| compound | symmetry | functional | result |
|---|---|---|---|
| boron in aluminum at 750 K | - | ML-r²SCAN | intergranular segregation free energy -0.77 eV |
| Zn4In6Se13 | I-43m, No. 217 | ML-r²SCAN | static dielectric constant ε_0 10.6 |